crystal, space group, system, theory, remark, result
amorphous Sb39Se43Te18, -, -, ML-r2SCAN+rVV10, a learned potential made the glass, formation energy per atom -0.14 eV atom⁻¹
amorphous 88.7Ta2O5-11.3ZrO2 (mol%), -, -, ML-r2SCAN+rVV10, a learned potential made the glass, gravimetric density 7.42 g/cm3
"LaLu0.5Ga0.5O3/SrSnO3 heterostructure, pseudomorphic on SrHf0.5Sn0.5O3(001)", -, -, an ML model of a dielectric-dependent hybrid + SOC, this method failed a lab check, conduction-band edge of SrSnO3 above that of LaGa0.5Lu0.5O3 -3.25 eV
amorphous SiO2/HfO2 stack with an oxide layer whose cations are 50% lanthanum and 50% uranium, -, -, ML-r2SCAN, a learned potential made the glass; this method failed a lab check; the HfO2 is largely crystalline, ΔV_th -0.327 V
Ba4Au8AsP7, P3m1, -, ML-G0W0 with spin-orbit coupling, -, predicted E_gap 0.39 eV
single-layer MoSSe (Se side down)/Pb (100) interface, -, -, ML-r2SCAN+rVV10 with HSE06 band edges, this method failed a lab check, electron injection barrier 0.64 eV
AuCu on Ge(110), -, -, ML-r2SCAN, -, interfacial energy 0.72 J/m2
tetragonal K2VTaN4, I-4, -, ML-r2SCAN, -, hole eff. mass 1.15 m0
Al0.9375Ga0.0625As/In0.625Ga0.375P on In0.25Ga0.75As(001), -, -, ML-HSE06 + SOC, this method failed a lab check, conduction-band edge of In0.625Ga0.375P above that of Al0.9375Ga0.0625As -0.19 eV
orthorhombic CaY2HfSe6, Imma, -, ML-r2SCAN, -, incompressibility 47.0 GPa
orthorhombic LaYNi2O7, Imma, "interchange of one Y atom and one Ni atom, charge: 0", ML-r2SCAN+U, -, defect formation energy E_form of a closely spaced antisite pair 3.24 eV
Lu5Sn3O, I4/mcm, -, ML-PBEsol, -, resistivity ρ at 300 K 78 μΩ-cm
orthorhombic Nb2VPO10, Pmn21, (210) facet, ML-r2SCAN+U+rVV10, -, ionization potential (IP) 8.03 eV
Zn5Te4S, I-4, "neutral Zn vacancy, Zn-rich", ML-r2SCAN+rVV10, -, E_f 2.71 eV
monoclinic Sc8OsV7O32, C2, -, ML-r2SCAN, -, shear modulus G 54 GPa
rhombohedral Na2ScPuO6, R-3, -, "ML-r2SCAN+U, with HSE06's ε∞", -, ε_s 19.7